Estimates, from a fitted model

For each compound: ML-estimated Vickers hardness [GPa]; ML-estimated average volume per atom [Å³/atom]; ML-estimated bulk modulus [GPa]
Sn₂Ho₂S₇ 3.46 21.7 71
AgFeAs₂ 3.32 17.13 86
Fe₃Cr₃C 10.7 10.61 211
Mg4Pd7 3.46 15.31 124
Cr₀.₉₆Ti₂.₀₄ [Fd3̄m] 4.38 15.42 135
FeZnSr 2.32 24.1 39.5
Zr₃GeC₂ 4.12 15.05 177
Na₀.₉Rb₀.₁F 0.66 13.56 44.8
Ga₄Ta₃ 7.3 16.35 165
Ti₄Y₆LaPO₂₁ 8.8 12.28 159
MgGeP₂ [I4̄2d] 8.0 21.9 71
Ru₀.₁₄Ta₀.₈₆C [Fm3̄m] 19.5 10.98 329
Au₀.₈₇P₁.₁₃ 3.35 18.92 82
Co₂SbS₂ 5.3 15.86 104
SrDy₀.₈Ho₀.₂CuS₃ 2.89 21.7 62
Ni3SnN2 6.7 11.55 159